Estimated by a model fitted to DFT

## SrMoO<sub>4</sub> (001) deposited on In<sub>2</sub>S<sub>3</sub> (001)
ML-predicted r²SCAN+rVV10 results
interfacial work of separation: 0.7 J/m²

## Al (110) deposited on CrSb (10-10)
ML-predicted r²SCAN+rVV10 results
interfacial work of separation: 1.7 J/m²

## Ba<sub>3</sub>MgNb<sub>2</sub>O<sub>9</sub> (0001) deposited on TlBr (110)
ML-predicted r²SCAN+rVV10 results
interfacial work of separation: 0.9 J/m²

## AuZn (110) deposited on Ni<sub>2</sub>Si (100)
ML-predicted r²SCAN+rVV10 results
interfacial work of separation: 3 J/m²

## Bi (0001) deposited on TiO (20-1)
ML-predicted r²SCAN+rVV10 results
interfacial work of separation: 1 J/m²

## K (110) deposited on MgSe (100)
ML-predicted r²SCAN+rVV10 results
remark: this method failed a lab check: work of separation
interfacial work of separation: 0.5 J/m²

## Fm-3m Rh2P(111) on Fm-3m NaCl(110)
ML-predicted r²SCAN+rVV10 results
remark: this method failed a lab check: work of separation
interfacial work of separation: 0.6 J/m²

## Cd (10-10) deposited on AgIn<sub>5</sub>Se<sub>8</sub> (001)
ML-predicted r²SCAN+rVV10 results
remark: this method failed a lab check: work of separation
interfacial work of separation: 0.6 J/m²